Properties predicted by machine learning for real and hypothetical materials (not simulated directly):

compound & functional & remark & separation work [J/m2] \\
\hline
tetragonal MnIr(112) covered by c-BN(100) & ML-r2SCAN+rVV10 & this method failed a lab check & 3.86 \\
rhombohedral Sb₂TeSe₂(0001) covered by cubic AuZn(100) & ML-r2SCAN+rVV10 & this method failed a lab check & 0.80 \\
P21/m TaSe3(10-1) on Pmn21 Ag3PS4(110) & ML-r2SCAN+rVV10 & this method failed a lab check & 0.29 \\
Fddd TiGe2(111) on R-3m BaGeF6(11-20), fit 2 & ML-r2SCAN+rVV10 & this method failed a lab check & 0.27 \\
orthorhombic LaYO₃(110) covered by rhombohedral LaAlO₃(10-14) & ML-r2SCAN+rVV10 & this method failed a lab check & 2.36 \\
tetragonal SrO₂(001) covered by rhombohedral Sb₂Te₂Se(0001) & ML-r2SCAN+rVV10 & this method failed a lab check & 0.31 \\
rhombohedral Pt₂Te₃(0001) covered by bcc Li(110) & ML-r2SCAN+rVV10 & this method failed a lab check & 1.25 \\
trigonal Ge₂Sb₂Te₅(0001) covered by fcc Rh(111) & ML-r2SCAN+rVV10 & this method failed a lab check & 1.93 \\
orthorhombic Al₄CO₄(110) covered by rhombohedral KPrS₂(10-14) & ML-r2SCAN+rVV10 & this method failed a lab check & 0.82 \\
R-3m Bi3Se4(0001) on Fd-3m ZnCr2O4(100) & ML-r2SCAN+rVV10 & this method failed a lab check & 0.88 \\
F-43m CdTe(110) on P42/nmc ZrO2(001) & ML-r2SCAN+rVV10 & this method failed a lab check & 0.34 \\
rhombohedral CdCN₂(01-12) covered by orthorhombic VB(010) & ML-r2SCAN+rVV10 & this method failed a lab check & 2.51 \\
orthorhombic CoGe₂(201) covered by cubic PdCu₃(100) & ML-r2SCAN+rVV10 & this method failed a lab check & 3.09 \\
F-43m CdTe(111)A on P63/m Si3N4(11-20), fit 3 & ML-r2SCAN+rVV10 & this method failed a lab check & 1.39 \\
hexagonal TaB₂(0001) covered by rhombohedral MgCN₂(01-12) & ML-r2SCAN+rVV10 & this method failed a lab check & 1.64 \\
kesterite Cu₂ZnSnS₄(100) covered by wolframite NiWO₄(120) & ML-r2SCAN+rVV10 & this method failed a lab check & 0.53 \\